ML estimates for possibly hypothetical materials (not calculations)

Calculations on Pd6IrAl3Hf2O24 (No. 136) with ML-r²SCAN yield an unsigned degree of spin polarisation at EF of 46.2 %.
Calculations on Nd2MgZrO6 (P21/c) with ML-HSE (remark: 4f levels left out) yield an estimated minimum direct band gap of 6.17 eV.
Calculations on NbKTe2 (No. 160) with ML-r²SCAN+rVV10 yield an electron density-of-states effective mass of 2.07 mₑ.
Calculations on NiNa6Se4 (No. 186) with ML-r²SCAN+U and HSE06 yield a largest thickness-shear coupling k² of 4.3 %.
Calculations on Zn3WN4 (Pmn21) with ML-r²SCAN yield a largest thickness-shear coupling k² of 1.6 %.
Calculations on La2CuAu3Ge4 (P-4m2) with ML-r²SCAN yield a minimum reflectance of the dip of 50.0 %.
Calculations on FrP4O6Br (No. 191) with ML-HSE yield an estimated minimum direct band gap of 5.25 eV.
Calculations on WNa5SbSe8 (No. 5) with ML-r²SCAN + SOC yield a conduction band spin-splitting energy of 1.2 meV.
With ML-r²SCAN, we obtain for PdNbGe (No. 62) a single-crystal elastic constant C66 of 92.7 GPa.
Calculations on Sc3SBi3Si2 (No. 5) with ML-r²SCAN yield an absorption cross section per unit volume of a small sphere in water from 400 to 700 nm of 11.9 μm²/μm³.
Calculations on ScMg2Be6 (P6/mmm) with ML-r²SCAN yield a single-crystal elastic constant C13 of 27 GPa.
With ML-r²SCAN, we obtain for CoErAs2 (No. 129) an interband ε2 at 0.5 eV of 68.